Estimates, from a fitted model

For each compound: ML-estimated θ_D [kelvins]; ML-estimated enthalpy of formation [eV/atom]
GaNdOSeTe = 200 -1.90
Nb2BiC = 310 -0.42
Si₀.₉Ge₀.₁Pd₁.₀₈ = 340 -0.53
BaSb2Cr2 = 220 -0.49
InSeY = 230 -1.35
SnZn₂ = 250 -0.01
Sr2PrZn2Cl11 = 220 -2.29
Mg₁₇Pr₂Ru₄ = 320 -0.15